These calculated values have been blurred a little, so none is exact

approximate HSE06 predicts that a vacancy of O next to interstitial H in HfZrO4 in Pc (an ordered alloy) (remark: the atom fills the vacancy) has a pairing energy (V(O) (q = 0) + H(i) (q = +1) ⇌ (V(O)-H(i)) (q = +1), positive means attraction) of 2.45 eV.
approximate HSE06 predicts that N on O's site next to N on O's site in rutile GeO2 in P42/mnm has a pairing energy (N(O) (q = -1) + N(O) (q = 0) ⇌ (N(O)-N(O)) (q = -1), positive means attraction) of 0.1 eV.
approximate HSE06 predicts that the complex formed by a sulfur-for-carbon substitution and a gallium-for-silicon substitution in 4H-SiC in P6_3mc, No. 186 has a pairing energy (Ga(Si) (q = -1) + S(C) (q = +1) ⇌ (Ga(Si)-S(C)) (q = 0), positive means attraction) of 1.45 eV.
approximate HSE06 gives the complex formed by an aluminum vacancy and an yttrium-for-aluminum substitution in alpha-Al2O3 (remark: Y_Al–v_Al can rearrange into a lower defect) a (-/0) charge transition level above the VBM of 1.3 eV.
approximate HSE06 predicts that boron hopping between interstitial positions in ZnO (triply positive) has a (0 0 1) in-plane migration barrier of 1.12 eV.
approximate HSE06 predicts that the complex formed by a silicon-for-gallium substitution and a sulfur-for-oxygen substitution in β-Ga2O3 in C2/m, No. 12 has a pairing energy (S(O) (q = 0) + Si(Ga) (q = +1) ⇌ (S(O)-Si(Ga)) (q = +1), positive means attraction) of -0.52 eV.
approximate HSE06 predicts that Nb on Hf's site in monoclinic HfO2 in P21/c has a (0/+) charge transition level below the CBM of 1.6 eV.
approximate HSE06 gives the complex formed by a phosphorus-for-silicon substitution and a boron-for-silicon substitution in β-Si3N4 a pairing energy (B(Si) (q = -1) + P(Si) (q = +1) ⇌ (B(Si)-P(Si)) (q = 0), positive means attraction) of 0.89 eV.
approximate r2SCAN gives carbon hopping between interstitial positions in zinc-blende BN (doubly positive) an Em (3D) of 1.52 eV.
approximate HSE06 gives the complex formed by an oxygen vacancy and a lanthanum vacancy in rhombohedral LaAlO3 in R-3c, No. 167 a pairing energy (V(La) (q = -2) + V(O) (q = +2) ⇌ (V(La)-V(O)) (q = 0), positive means attraction) of 0.59 eV.
approximate HSE06 predicts that the complex formed by a zirconium vacancy and a silicon-for-zirconium substitution in baddeleyite (ZrO2) (remark: the host may rearrange around Si_Zr–v_Zr(0); the host may rearrange around v_Zr(0); v_Zr can rearrange into a lower defect) has a pairing energy (Si(Zr) (q = 0) + V(Zr) (q = 0) ⇌ (Si(Zr)-V(Zr)) (q = 0), positive means attraction) of 1.01 eV.
approximate HSE06 gives the complex formed by a gallium-for-magnesium substitution and a gallium-for-magnesium substitution in MgO a pairing energy (Ga(Mg) (q = -1) + Ga(Mg) (q = +1) ⇌ (Ga(Mg)-Ga(Mg)) (q = 0), positive means attraction) of 0.44 eV.